Estimates, from a fitted model

Columns: ML-estimated Debye temperature θ_D [K]; ML-estimated heat conductivity [W m⁻¹ K⁻¹]
Si$_{0.86}$Sn$_{0.14}$ | 481 21.3
ZrRuGe | 402 15.4
Cr$_{1.98}$Fe$_{0.02}$GeC (space group P6$_{3}$/mmc, No. 194) | 471 16.5
Nd4Bi2Sn | 184 1.69
PrNi$_{3}$Se | 279 11.1
Eu$_{2.7}$Pd$_{2.3}$B$_{8}$ | 386 9.8
La$_{3}$Ni$_{4}$Sn$_{13}$ (space group Pm$\bar{3}$n, No. 223) | 241 17.5
NdSnS | 249 10.7
P$_{0.92}$Ni$_{0.08}$ | 456 6.0
MgPtCd2 | 217 83
CaErRu$_{2}$O$_{6}$ (space group Pnma, No. 62) | 434 2.78
Nb$_{5}$Ge$_{2}$Ga | 418 14.9
La$_{5}$CdSn$_{2}$PO$_{3}$ | 247 3.50
Zn$_{2}$CuTe$_{0.1}$W$_{0.9}$O$_{6}$ | 396 2.40
LaCo$_{2}$S (space group Fm$\bar{3}$m, No. 225) | 282 6.7
BiPdS | 195 6.8
ZnCuSe$_{2}$ (space group R3m, No. 160) | 231 10.0
Mn$_{2}$GeGa$_{8}$ | 351 12.6
K$_{3}$Cu$_{2}$SbO$_{6}$ | 351 2.57
Li$_{6}$NiBr$_{8}$ | 223 0.93
Ca4Co4Si3 | 333 20.7
Fe$_{0.68}$Ni$_{0.32}$ (space group Fm$\bar{3}$m, No. 225) | 381 66
CaZr(YbO3)2 | 453 3.24
CoNiAl | 448 23.8